Rough figures, taken from calculations and perturbed at random.

In the case of the Mg_Si–B_Si complex in α-quartz silicon dioxide (P3_221), the transition level above valence band (0/-1) from approximate HSE06 is about 3.45 eV.
Entry for the Ni_i–P_Si complex in diamond cubic elemental silicon: approximate HSE06 transition level above valence band (+1/0) = 0.8 eV.
The approximate HSE06 value of the metastable transition level below conduction band (+1/0) for the V_P–Cd_In complex in zinc-blende indium(III) phosphide (F-43m) is about 1.11 eV.
Estimated segregation energy (from the interior of Si0.5Ge0.5) for Bi substituting for Ge or Si at the interface between Si0.5Ge0.5 and the Ge(001) substrate (impurity sheet density 1.55×10¹⁴ cm⁻²) (remark: the alloy is an ordered stand-in) (approximate HSE06): about 0.0 eV.
For interstitial N diffusion in boron monoarsenide (F-43m, zinc-blende, 1- charge state), the migration barrier (in all three dimensions) expected from approximate HSE06 is about 1.35 eV.
Modelling the H_i–P_Si complex in zinc-blende carborundum with approximate HSE06, one finds that the metastable transition level above valence band (+2/+1) is about 2.08 eV.
Question: For R-3c Ga2O3(10-11) on P2/c MgWO4(010), what is the conduction offset (film less substrate) in approximate r2SCAN+rVV10 with HSE06 band edges? Answer: about -0.1 eV.
If you need the segregation energy from the bulk for the As-doped a-Ti0.50(Si,Ge)0.50/Si0.5Ge0.5 contact (wide-cell sample 7, dopant on Ge site 5 in plane 3, with 2 Ge and 2 Si neighbors), approximate r2SCAN (VASP, relaxed) gives -0.9 eV.
Estimated vacancy formation energy for Ag migration by the vacancy mechanism in Ta (Im-3m, bcc, on Ta's site, paired with a vacancy of Ta) (approximate r²SCAN): about 2.39 eV.
The value we adopt for the approximate HSE06 metastable transition level below conduction band (0/-1) of the V_Al–F_O complex in rhombohedral lanthanum aluminum oxide (R-3c) (remark: the host may rearrange around F_O–v_Al(0)) is about 3.82 eV.
The value we adopt for the approximate HSE06 segregation energy (from the interior of Ge) of magnesium occupying Ge or Si lattice sites at the interface of germanium on (001)-oriented silicon (impurity sheet density 1.69×10¹⁴ cm⁻²) is 0.09 eV.
Within the approximate r²SCAN approximation, the migration barrier (at least along [0 0 1]) for V_Ta-mediated Sn_Ta diffusion in tantalum mononitride (P-6m2, WC-type) takes the value about 4.26 eV.
When V_Ru-mediated Ti_Ru diffusion in ruthenium metal (P6_3/mmc, hcp) is treated with approximate r²SCAN, the top of the highest hop in which the guest moves is 0.6 eV.
